At the ML-r2SCAN+rVV10 level, a Zn(0001) contact to monolayer MoTe2 shows a unrelaxed work of separation of 0.47 J/m².
At the ML-r2SCAN+rVV10 level, a Ni(111) contact to monolayer WSe2 shows a unrelaxed work of separation of 1.07 J/m².
At the ML-r2SCAN+rVV10 level, a Ni(100) contact to monolayer α-In2Se3 (octahedral In down) shows a unrelaxed work of separation of 4.27 J/m².
According to ML-r2SCAN+rVV10, monolayer SnSe on TaSe2 has a unrelaxed work of separation of 0.42 J/m².
According to ML-r2SCAN+rVV10, a Tl(10-10) contact to monolayer MoS2 has a unrelaxed work of separation of 0.45 J/m².
At the ML-r2SCAN+rVV10 level, monolayer SnS on TaSe2 shows a unrelaxed work of separation of 0.38 J/m².
According to ML-r2SCAN+rVV10, a PdBi2 contact to monolayer ZrNCl has a unrelaxed work of separation of 0.29 J/m².
According to ML-r2SCAN+rVV10, a Hf(0001) contact to monolayer GaSe has a unrelaxed work of separation of 4.26 J/m².
At the ML-r2SCAN+rVV10 level, a HfTe2 contact to monolayer GaS shows a unrelaxed work of separation of 0.22 J/m².
According to ML-r2SCAN+rVV10, a ZrSiS contact to monolayer PdS2 has a unrelaxed work of separation of 0.29 J/m².
According to ML-r2SCAN+rVV10, monolayer Bi2Se3 on ZrC(100) has a unrelaxed work of separation of 0.57 J/m².
According to ML-r2SCAN+rVV10, a NbS2 contact to monolayer MoS2 has a unrelaxed work of separation of 0.32 J/m².
According to ML-r2SCAN+rVV10, an IrTe2 contact to monolayer Bi2Se3 has a unrelaxed work of separation of 0.29 J/m².
According to ML-r2SCAN+rVV10, a ZrSiS contact to monolayer PtS2 has a unrelaxed work of separation of 0.28 J/m².
According to ML-r2SCAN+rVV10, a ZrTe2 contact to monolayer ZrS3 has a unrelaxed work of separation of 0.27 J/m².
According to ML-r2SCAN+rVV10, an Ag(110) contact to monolayer MoTe2 has a unrelaxed work of separation of 0.80 J/m².
According to ML-r2SCAN+rVV10, an Ir(111) contact to monolayer Bi2Se3 has a unrelaxed work of separation of 1.30 J/m².
At the ML-r2SCAN+rVV10 level, a Ca2N contact to monolayer α-In2Se3 (octahedral In down) shows a unrelaxed work of separation of 2.81 J/m².
At the ML-r2SCAN+rVV10 level, a VSe2 contact to monolayer BiOBr shows a unrelaxed work of separation of 0.24 J/m².
According to ML-r2SCAN+rVV10, a TaN(110) contact to monolayer WSi2N4 has a unrelaxed work of separation of 1.11 J/m².
According to ML-r2SCAN+rVV10, monolayer h-BN on Ag(100) has a unrelaxed work of separation of 0.39 J/m².
According to ML-r2SCAN+rVV10, an In(101) contact to monolayer ZrS2 has a unrelaxed work of separation of 0.57 J/m².
According to ML-r2SCAN+rVV10, a Ru(11-20) contact to monolayer α-In2Se3 (tetrahedral In down) has a unrelaxed work of separation of 4.91 J/m².
According to ML-r2SCAN+rVV10, monolayer PdS2 on Cu(100) has a unrelaxed work of separation of 1.33 J/m².
At the ML-r2SCAN+rVV10 level, a ZrSiS contact to monolayer MoTe2 shows a unrelaxed work of separation of 0.32 J/m².
At the ML-r2SCAN+rVV10 level, monolayer α-In2Se3 (tetrahedral In down) on ZrC(100) shows a unrelaxed work of separation of 0.42 J/m².
According to ML-r2SCAN+rVV10, monolayer PtS2 on Co(10-10) has a unrelaxed work of separation of 2.06 J/m².
According to ML-r2SCAN+rVV10, a Zr(0001) contact to monolayer SnSe2 has a unrelaxed work of separation of 7.11 J/m².
According to ML-r2SCAN+rVV10, monolayer WS2 on Ca2N has a unrelaxed work of separation of 1.41 J/m².
According to ML-r2SCAN+rVV10, a Sc(0001) contact to monolayer MoSe2 has a unrelaxed work of separation of 2.19 J/m².
At the ML-r2SCAN+rVV10 level, a TiS2 contact to monolayer MoTe2 shows a unrelaxed work of separation of 0.32 J/m².
According to ML-r2SCAN+rVV10, a Mg(0001) contact to monolayer PtS2 has a unrelaxed work of separation of 2.00 J/m².